Compound; Symmetry; System; Theory; Remark; Result
CuCrO4; C2/c; -; ML-r2SCAN meta-GGA; without LO-TO splitting; maximum zone-center phonon frequency (no LO-TO splitting) 963 1/cm
CaBa2B30C6N24; P-3; -; ML-HSE06 hybrid DFT; -; estimated band gap 1.5 eV
trigonal TiTe2 (0001) on an orthorhombic ScAlN2 (110) [wurtzite (10-10)] substrate; -; -; ML-r²SCAN+rVV10 with HSE06 band edges; this method failed a lab check; electron Schottky barrier 3.4 eV
K3AuSe13; P21; -; ML-r²SCAN and r²SCAN+rVV10; -; ε∞ 7.2
SiNi2Pt6; Pmna; -; ML-r2SCAN meta-GGA; -; ΔHf -0.3 eV/atom
GdTa3O9; C2/c; (101) facet, from the bulk band edges; ML-r²SCAN+rVV10; -; E_vac − E_VBM 7.8 eV
P63/m AcBr3(10-10) on Fm-3m RbH(100), fit 2; -; -; ML-r²SCAN+rVV10; this method failed a lab check; separation work 0.1 J/m^2
amorphous In0.7Si0.3O1.65/WS2 monolayer heterojunction; -; -; ML-r²SCAN with hybrid band edges; "a learned potential made the glass; this method failed a lab check"; conduction band offset of the insulator with respect to the semiconductor -0.6 eV
CeScSeS; P63/mmc; -; ML-HSE06 hybrid DFT; -; estimated band gap 0.0 eV
ErSi contact on InAlAs2 (001); -; -; ML-r²SCAN with HSE06 band edges; "this method failed a lab check; 4f levels left out"; electron Schottky barrier 0.3 eV
RuO2 (110)/SnSe monolayer contact; -; -; ML-r²SCAN+rVV10; -; energy per unit area to separate the interface into unrelaxed slabs 1.8 J/m^2
Fr2Cs4Ni3Hg6Br24; P-1; -; ML-r²SCAN+U+rVV10; -; effective mass (holes) 4 m_0
Ga (010)/ZrS2 monolayer contact; -; -; ML-r²SCAN+rVV10 with HSE06 band edges; this method failed a lab check; electron Schottky barrier 0.4 eV
zirconium disulphide; R-3m; F on the S site (F_S); ML-r²SCAN+rVV10 with HSE06 band edges; further charges may be stable; donor level (+1/0) above Ev 1.6 eV
BiMgNi2O6; R3; -; ML-r²SCAN+U; -; bulk elastic modulus 161 GPa
Cd3BeSe4; P-43m; -; ML-r²SCAN+rVV10; -; Tr(κL)/3 of the isotopically pure material at room temperature (BTE, r2SCAN functional) 5 W/m·K
amorphous SiO2/HfO2 with an oxide layer of 75% Na and 25% Sn; -; -; ML-r2SCAN meta-GGA; "a learned potential made the glass; this method failed a lab check; the HfO2 is largely crystalline"; Vth change -1.26 V
Nb5CoTe5S8; C2/m; -; ML-r2SCAN meta-GGA; -; ΔHf -0.9 eV/atom
amorphous Si83Ge9Sn8 oxide; -; -; ML-r2SCAN meta-GGA; a learned potential made the glass; εs 4.4
amorphous Zr38Ba22Y21Al19 oxide; -; -; ML-r2SCAN meta-GGA; a learned potential made the glass; εs 17
Pt (111)/Ta-ended TaN (10−11) (tungsten carbide type) interface; -; -; ML-r²SCAN+rVV10; this method failed a lab check; ideal work of separation (W_sep) 5.4 J/m^2
La2Pr4Se3O6; Pccn; (010) facet, from the bulk band edges; ML-r2SCAN meta-GGA; 4f levels left out; E_vac − E_VBM 4.8 eV
Dy7AlV7S13; R3m; -; ML-r2SCAN meta-GGA; 4f levels left out; estimated band gap 0.0 eV
RaCu2ThS4; C2/m; (40-1) facet; ML-r2SCAN meta-GGA; -; surface formation energy 0.4 J/m^2
Sr2InF8; C2/m; -; ML-HSE06 hybrid DFT; -; estimated band gap 2.4 eV
amorphous Ta0.7Hf0.3O2.35/4H-SiC heterojunction; -; -; ML-r²SCAN with hybrid band edges; "a learned potential made the glass; this method failed a lab check"; conduction band offset of the insulator with respect to the semiconductor 0.4 eV
Tl3Zr on amorphous Al2O3; -; -; ML-r2SCAN meta-GGA; a learned potential made the glass; work per unit area to separate the interface without relaxation 0.5 J/m^2
NdGaSe3; C2/m; -; ML-r²SCAN+rVV10; -; ΔHf -1.4 eV/atom
PdPtSi2; Pmc21; -; ML-r2SCAN meta-GGA; -; bulk elastic modulus 180 GPa
La2Zn3Ti; Fmmm; -; ML-r2SCAN meta-GGA; -; ΔHf -0.2 eV/atom
HfZrYPd; Cm; -; ML-r2SCAN meta-GGA; -; bulk elastic modulus 88 GPa
amorphous Zr22N78 (at.%); -; -; ML-r2SCAN meta-GGA; a learned potential made the glass; formation energy E_f -1.0 eV/atom